| Formula | Symmetry | System | Functional | Remark | Result |
|---|---|---|---|---|---|
| Ta5Te4 (210) | I4/m | - | ML-DFT-r2SCAN | - | vacuum work function 3.77 eV |
| amorphous Sn15Te60Si25 | - | - | ML-r²SCAN+rVV10 | a learned potential made the glass | formation energy -0.03 eV/atom |
| amorphous Se68Bi25Al7 oxide | - | - | ML-DFT-r2SCAN | a learned potential made the glass | ε_s 13.3 |
| YScSi | I4/mmm | (301) surface | ML-DFT-PBEsol | - | E_surf 1.36 J m-2 |
| amorphous SiO2/HfO2 stack with an oxide layer whose cations are 75% tin and 25% indium | - | - | ML-DFT-r2SCAN | a learned potential made the glass; this method failed a lab check; the HfO2 is largely crystalline | change in threshold voltage -0.043 V |
| Cu3Au(111)/ZrO2(001) (baddeleyite structure) | - | - | ML-r²SCAN+rVV10 | this method failed a lab check | work of separation 0.99 J m-2 |
| LaPO4 | I41/acd | substitutional nitrogen impurity at the oxygen site (N_O), in the growth that favours it most | ML-r²SCAN+rVV10 with HSE06 band edges | further charges may be stable | formation energy ΔE_f with the Fermi level at the center of the bandgap 1.10 eV |
| Mg6PAs2 (110) | Fm-3m | - | ML-DFT-r2SCAN | - | E_surf 0.48 J m-2 |
| CaCdF4 | I4/mcm | neutral calcium vacancy defect (Vac_Ca), Ca-rich | ML-DFT-r2SCAN | - | E_f 14.36 eV |
| MoSSe monolayer (S side down)/Ir(110) interface | - | - | ML-r²SCAN+rVV10 | - | work of separation without relaxation 1.93 J m-2 |
| Lu2Li4P3 | I-4m2 | - | ML-DFT-r2SCAN | - | estimated energy gap 0.00 eV |
| amorphous Si72Mg14Al8K6 oxide | - | - | ML-DFT-r2SCAN | a learned potential made the glass | ε_s 5.08 |